compound, method, remark, result
junction between β-Al0.75In0.25GaO3 and β-Al0.75Ga1.25O3 on a (001) β-AlIn0.25Ga0.75O3 substrate, an ML model of a dielectric-dependent hybrid+SOC, this method failed a lab check, VBM of β-Al0.75In0.25GaO3 relative to β-Al0.75Ga1.25O3 0.03 eV
junction between AgTaO3 and CaHfO3 on a (001) SrTiO3 substrate, an ML model of a dielectric-dependent hybrid+SOC, this method failed a lab check, VBM of AgTaO3 relative to CaHfO3 0.98 eV
junction between β-Al0.5Ga1.5O3 and β-Al0.75In0.25GaO3 on a (−201) β-Al0.25In0.25Ga1.5O3 substrate, an ML model of a dielectric-dependent hybrid+SOC, this method failed a lab check, VBM of β-Al0.5Ga1.5O3 relative to β-Al0.75In0.25GaO3 -0.02 eV
junction between β-AlGaO3 and β-In0.25Ga1.75O3 on a (010) β-In0.25Ga1.75O3 substrate, an ML model of a dielectric-dependent hybrid+SOC, this method failed a lab check, VBM of β-AlGaO3 relative to β-In0.25Ga1.75O3 0.05 eV
junction between β-Al0.75In0.25GaO3 and β-Al1.25In0.5Ga0.25O3 on a (010) β-Ga2O3 substrate, an ML model of a dielectric-dependent hybrid+SOC, this method failed a lab check, VBM of β-Al0.75In0.25GaO3 relative to β-Al1.25In0.5Ga0.25O3 0.16 eV
SrHfO3/CaHfO3 on KNbO3(001), an ML model of a dielectric-dependent hybrid+SOC, this method failed a lab check, VBM of SrHfO3 relative to CaHfO3 -0.08 eV
junction between La0.5Bi0.5ScO3 and K0.5Na0.5NbO3 on a (001) AgTaO3 substrate, an ML model of a dielectric-dependent hybrid+SOC, this method failed a lab check, VBM of La0.5Bi0.5ScO3 relative to K0.5Na0.5NbO3 0.95 eV
junction between BaHf0.5Ge0.5O3 and SrSnO3 on a (001) Ca0.5Pb0.5Sn0.5Ti0.5O3 substrate, an ML model of a dielectric-dependent hybrid+SOC, this method failed a lab check, VBM of BaHf0.5Ge0.5O3 relative to SrSnO3 0.43 eV
junction between β-Al0.5In0.5GaO3 and β-AlIn0.5Ga0.5O3 on a (010) β-In0.25Ga1.75O3 substrate, an ML model of a dielectric-dependent hybrid+SOC, this method failed a lab check, VBM of β-Al0.5In0.5GaO3 relative to β-AlIn0.5Ga0.5O3 0.25 eV
junction between NaNbO3 and PbTiO3 on a (001) SrTiO3 substrate, an ML model of a dielectric-dependent hybrid+SOC, this method failed a lab check, VBM of NaNbO3 relative to PbTiO3 -1.28 eV
junction between Ba0.5Pb0.5SnO3 and PbHfO3 on a (001) KNbO3 substrate, an ML model of a dielectric-dependent hybrid+SOC, this method failed a lab check, VBM of Ba0.5Pb0.5SnO3 relative to PbHfO3 -0.60 eV
junction between K0.5Ag0.5Ta0.5Nb0.5O3 and AgNbO3 on a (001) K0.5Ag0.5Nb0.75Sb0.25O3 substrate, an ML model of a dielectric-dependent hybrid+SOC, this method failed a lab check, VBM of K0.5Ag0.5Ta0.5Nb0.5O3 relative to AgNbO3 -0.50 eV
junction between β-Al0.5In0.25Ga1.25O3 and β-Al0.75Ga1.25O3 on a (001) β-Al0.25Ga1.75O3 substrate, an ML model of a dielectric-dependent hybrid+SOC, this method failed a lab check, VBM of β-Al0.5In0.25Ga1.25O3 relative to β-Al0.75Ga1.25O3 0.13 eV
junction between NaTaO3 and Sr0.5Ca0.5Sn0.25Ti0.75O3 on a (001) SrSnO3 substrate, an ML model of a dielectric-dependent hybrid+SOC, this method failed a lab check, VBM of NaTaO3 relative to Sr0.5Ca0.5Sn0.25Ti0.75O3 -0.04 eV
NaNbO3/SrTi0.75Ge0.25O3 on Ba0.5Pb0.5TiO3(001), an ML model of a dielectric-dependent hybrid+SOC, this method failed a lab check, VBM of NaNbO3 relative to SrTi0.75Ge0.25O3 -0.16 eV
β-Al0.25In0.25Ga1.5O3/β-Al1.25Ga0.75O3 on β-In0.25Ga1.75O3(010), an ML model of a dielectric-dependent hybrid+SOC, this method failed a lab check, VBM of β-Al0.25In0.25Ga1.5O3 relative to β-Al1.25Ga0.75O3 0.07 eV
junction between LaScO3 and LaAl0.5Lu0.5O3 on a (001) AgNbO3 substrate, an ML model of a dielectric-dependent hybrid+SOC, this method failed a lab check, VBM of LaScO3 relative to LaAl0.5Lu0.5O3 -0.17 eV
junction between β-AlGaO3 and β-In2O3 on a (001) β-AlGaO3 substrate, an ML model of a dielectric-dependent hybrid+SOC, this method failed a lab check, VBM of β-AlGaO3 relative to β-In2O3 -0.62 eV
junction between La0.5Bi0.5ScO3 and PbTiO3 on a (001) LaScO3 substrate, an ML model of a dielectric-dependent hybrid+SOC, this method failed a lab check, VBM of La0.5Bi0.5ScO3 relative to PbTiO3 -0.34 eV
junction between KTa0.5Nb0.5O3 and SrZr0.5Hf0.5O3 on a (001) PbSnO3 substrate, an ML model of a dielectric-dependent hybrid+SOC, this method failed a lab check, VBM of KTa0.5Nb0.5O3 relative to SrZr0.5Hf0.5O3 0.58 eV
junction between Ba0.5Pb0.5Hf0.25Sn0.75O3 and SrZrO3 on a (001) BaHf0.25Ti0.75O3 substrate, an ML model of a dielectric-dependent hybrid+SOC, this method failed a lab check, VBM of Ba0.5Pb0.5Hf0.25Sn0.75O3 relative to SrZrO3 0.57 eV
junction between PbTiO3 and LaSc0.5Lu0.5O3 on a (001) La0.5Y0.5ScO3 substrate, an ML model of a dielectric-dependent hybrid+SOC, this method failed a lab check, VBM of PbTiO3 relative to LaSc0.5Lu0.5O3 0.77 eV
Ba0.5Pb0.5TiO3/AgTa0.5Nb0.5O3 on NaTa0.75Nb0.25O3(001), an ML model of a dielectric-dependent hybrid+SOC, this method failed a lab check, VBM of Ba0.5Pb0.5TiO3 relative to AgTa0.5Nb0.5O3 0.30 eV
PbSnO3/CaSnO3 on PbSnO3(001), an ML model of a dielectric-dependent hybrid+SOC, this method failed a lab check, VBM of PbSnO3 relative to CaSnO3 1.26 eV